Estimated by a model fitted to DFT

monoclinic HfO2, Fe atom at an interstitial site with charge +4 by ML-HSE06 → migration energy 3.04 eV